Note: every value here is a machine-learned estimate of the named method's result; none was calculated or measured. Some random noise has been added.

Result for a single Al interstitial in the interfacial region of Zr2Si/Ge(111) (remark: an idealized interface), ML-r2SCAN level, segregation energy (dopant energy at the best interface site minus that inside the semiconductor): -3.61 eV.
ML-r2SCAN puts the best-site segregation energy (interface minus semiconductor interior) for one Nb atom in an interstitial position where IrO2 (rutile type) meets Si(001) (remark: an idealized interface) at -1.8 eV.
The entry for the P_Si substitutional defect at the interface between NbC and SiGe(110) (remark: an idealized interface) records the ML-r2SCAN bulk-to-interface segregation energy as -1.5 eV.
We report the ML-r2SCAN segregation energy (dopant energy at the best interface site minus that inside the semiconductor) for the Fe interstitial where YC2 meets Si(110) (remark: an idealized interface) as about -1.4 eV.
We report the ML-r2SCAN segregation energy per atom (most stable interface position minus a position inside the semiconductor) for one P atom in place of a host Ge atom placed at the amorphous HfO2-on-Ge(001) interface (remark: an idealized interface; a learned potential made the glass) as -1.5 eV.
For one Hf atom in an interstitial position at the interface of amorphous Al0.5Ca0.5O0.91N0.23 on Si3Ge(001) (remark: an idealized interface; a learned potential made the glass), we find the ML-r2SCAN interfacial segregation energy to be -2.89 eV.
For a system consisting of the Os (hcp)/Si(110) interface with one Cu atom in an interstitial position (remark: an idealized interface), the ML-r2SCAN interface segregation energy is about -1.2 eV.
Estimated interface segregation energy (lowest-energy interface site minus semiconductor bulk site) for an interface between Co and SiGe(110) containing the Te_Si substitutional defect (remark: an idealized interface) (ML-r2SCAN): -1.7 eV.
For the Zn_i defect at the interface between ZrGe2 (C49) and SiGe(001) (remark: an idealized interface), the segregation energy (dopant energy at the best interface site minus that inside the semiconductor) at the ML-r2SCAN level of theory is -1.58 eV.
Our ML-r2SCAN estimate of the dopant segregation energy (best interface site relative to the semiconductor interior, negative if the interface is preferred) for one Be atom in place of a host Si atom placed at the ZrGe-on-SiGe(110) interface (remark: an idealized interface) is -1.8 eV.
In this work, the segregation energy (best interface site versus semiconductor bulk, negative values favour pile-up) for Sn on the Si sublattice at the Si(111) face beneath a layer of W (remark: an idealized interface) at the ML-r2SCAN level is -0.3 eV.
We consider one W atom in an interstitial position at the interface of amorphous AlLaO3 on Ge(001) (remark: an idealized interface; a learned potential made the glass), for which the ML-r2SCAN segregation energy (energy change on moving the dopant from inside the semiconductor to its most stable interface site) is about -1.2 eV.
At the ML-r2SCAN level, the best-site segregation energy (interface minus semiconductor interior) for one W atom in an interstitial position where amorphous Si0.6Ca0.4O1.16N0.29 meets SiGe(001) (remark: an idealized interface; a learned potential made the glass) is 0.1 eV.
The segregation energy (best interface site versus semiconductor bulk, negative values favour pile-up) that ML-r2SCAN assigns to Ga on a host lattice site at the interface that Ge(111) forms with NiGe (MnP type) (remark: an idealized interface) is about -0.8 eV.
The segregation energy (energy change on moving the dopant from inside the semiconductor to its most stable interface site) obtained with ML-r2SCAN for a substitutional In atom at the interface of Si(110) with an overlayer of ScSn2 (remark: an idealized interface) is -1.2 eV.
If you need the bulk-to-interface segregation energy for Ni (fcc) on Si(001) with interstitial N at the interface (remark: an idealized interface), ML-r2SCAN gives -1.56 eV.
For the C_i defect at the plane of contact between ZrNi3 and Si(001) (remark: an idealized interface), the ML-r2SCAN segregation energy (best interface site versus semiconductor bulk, negative values favour pile-up) is -2.08 eV.
Estimated dopant segregation energy (best interface site relative to the semiconductor interior, negative if the interface is preferred) for a single As atom replacing Si at the interface of TiAl on Si(110) (remark: an idealized interface) (ML-r2SCAN): -0.8 eV.
